# Values estimated by a neural network for real and hypothetical materials

Calculations on tetragonal SnO₂(110) with an orthorhombic Co₂Si(100) overlayer with ML-r2SCAN+rVV10 (remark: this method failed a lab check) yield a work of separation of 2.2 J/m2.